The numbers that follow are not calculations or measurements: all are machine-learned estimates of what the specified method would give. Some random noise has been added.

The entry for In2O3 containing S occupying one O site and the Bi-on-O substitution as nearest neighbours records the ML-HSE06 neutral-pair binding energy as 0.19 eV.
At the ML-r2SCAN level, the interfacial work of separation (both surfaces relaxed, impurity retained by the one that binds it more strongly) for SrHfO3(001) (orthorhombic perovskite structure) coated with RuAl(110), with an amount of Cl equivalent to 0.44 ML at the boundary (remark: not checked against measurements) is 0.27 J/m2.
Entry for the Pd(111)/Pt-ended PtCoO2(0001) (delafossite structure) junction incorporating 0.57 ML of O (remark: this method has passed no lab check, and failed one on pairs that react): ML-r2SCAN+rVV10 relaxed work of separation = about 3.3 J/m².
Evaluating the defect-pair binding energy (all species neutral, positive for attraction) for Pd at a site normally held by Ge paired with interstitial Zr at nearest-neighbour distance in SiGe, ordered as zinc blende (the real alloy is random) with ML-HSE06 gives 2.31 eV.
The ML-HSE06 result for the pair dissociation energy (energy needed to split the neutral pair into isolated neutral defects) of a defect pair in zircon, ZrSiO4 with a single Ti interstitial next to one Ge atom in place of a host Zr atom is about 4.26 eV.
Turning to Ru(0001) on anti-CdI2-type Ta2C(01-12) with F impurities at 4.4e14 cm⁻² trapped beneath the film (remark: this method has passed no lab check, and failed one on pairs that react), the ML-r2SCAN+rVV10 relaxed adhesion energy (work per area to split the interface, minimized over which surface keeps the impurity) amounts to 2.5 J/m2.
Evaluating the relaxed work of separation (cost per unit area of detaching the film, with the impurity on the more favourable face) for Pt(001) on Fe2P-type Pd2Si(11-21) with H at a coverage of 0.57 ML where the two meet (remark: not checked against measurements) with ML-r2SCAN gives 2.4 J/m².
As for Bi on the O sublattice directly beside an empty O lattice site in rutile TiO2, the association energy (energy released on pairing, with all species neutral) with ML-HSE06 comes out at about 2.19 eV.
For Rh(111) on LaAlO3(10-10) (rhombohedral perovskite structure) with a sheet density of 5.7e14 N atoms per cm² where the two meet (remark: not checked against measurements), we find the ML-r2SCAN work of separation (relaxed separated slabs minus the joined interface, per unit area, with the impurity on its preferred side) to be 0.4 J/m².
The ML-r2SCAN interfacial work of separation for Sr-ended SrHfO3(101) (orthorhombic perovskite structure) covered first with C at a coverage of 0.44 ML and then with Pd(001) (remark: not checked against measurements) is 1.0 J/m2.
Estimated vacancy-dopant cluster binding energy (amount by which the neutral cluster lies below all its isolated neutral parts) for a vacancy with four Ga on neighbouring lattice sites in silicon (ML-HSE06): 5.4 eV.
The ML-HSE06 functional places the total binding energy (neutral cluster relative to all its separate neutral parts, positive if bound) for a dopant-vacancy complex of composition Ga3SnV in germanium at 2.3 eV.
What does ML-HSE06 give for the pairwise binding energy of a single vanadium interstitial adjacent to a single Si atom replacing As in zinc-blende GaAs (remark: all defects neutral)? 1.4 eV.
With the ML-HSE06 functional, the pair dissociation energy (energy needed to split the neutral pair into isolated neutral defects) for the first-neighbour pair formed by the Na interstitial and an extra Nb atom between lattice sites in germanium works out to 0.81 eV.
Method: ML-r2SCAN; property: relaxed work of adhesion; structure: the Ag(111)/B-ended TiB2(0001) (aluminium diboride structure) boundary decorated with an amount of S equivalent to 1/4 ML (remark: not checked against measurements); value: 1.0 J/m².
For the work of separation for an interface holding a sheet density of 1.0e15 C atoms per cm² between CuZn(110) and Zr-ended Zr2SnC(0001) (211 MAX structure) (remark: not checked against measurements), the ML-r2SCAN value is 2.30 J/m².
Density functional theory with ML-HSE06 puts the pair binding energy (energy of the isolated neutral defects minus that of the neutral pair) for a defect pair in Ge with one Zr atom in place of a host Ge atom next to the Zn interstitial at 3.2 eV.
